Output of a DFT surrogate for known or invented materials (not first-principles results).

According to ML-r2SCAN+rVV10, CuBi2SnSe4 (copper bismuth tin selenide) (Pmmn, #59) has a cohesive energy with spin-orbit coupling of 3.0 eV/atom. At the ML-DFT (r2SCAN) level, La3Al5Bi2PdRh2 (R3m, #160) shows a cohesive energy with spin-orbit coupling of 4.5 eV/atom.